Estimates for ideal, clean interfaces

orthorhombic Ru5Si3(100)/hexagonal Ti(0001) junction; ML-predicted r2SCAN+rVV10; work of separation 5.61 J/m²
Fd-3m LaRh2(111) on Cmcm ZrGe2(010); ML-predicted r2SCAN+rVV10; work of separation 3.08 J/m²
hexagonal ScB2(11-20)/body-centered tetragonal In(101) junction; ML-predicted r2SCAN+rVV10; work of separation 2.07 J/m²
tetragonal HfSiS(001)/rutile IrO2(110) junction; ML-predicted r2SCAN+rVV10; work of separation 1 J/m²
PbFCl-type LaSF(101)/cubic Si(100) junction; ML-predicted r2SCAN+rVV10; work of separation 1.54 J/m²
hexagonal NbN(10-11)/orthorhombic Ag3Sn(100) junction; ML-predicted r2SCAN+rVV10; work of separation 2.72 J/m²
cubic TmAu(110)/tetragonal TaO2(110) junction; ML-predicted r2SCAN+rVV10; work of separation 2.26 J/m²
D03 LaMg3(111)/rhombohedral NiTiO3(0001) junction; ML-predicted r2SCAN+rVV10 (remark: this method failed a lab check: work of separation); work of separation 2.86 J/m²
TaN(10-10) (P-6m2)/rhombohedral Sb(0001) junction; ML-predicted r2SCAN+rVV10; work of separation 0.51 J/m²
Pm-3m LaZn(110) on I4/mmm Ca4P2O(001); ML-predicted r2SCAN+rVV10 (remark: this method failed a lab check: work of separation); work of separation 1 J/m²
orthorhombic Pd2B(110)/orthorhombic Ta3S2(010) junction; ML-predicted r2SCAN+rVV10; work of separation 0.93 J/m²
rock-salt ThSe(100)/orthorhombic LaYO3(001) junction; ML-predicted r2SCAN+rVV10 (remark: this method failed a lab check: work of separation); work of separation 1.18 J/m²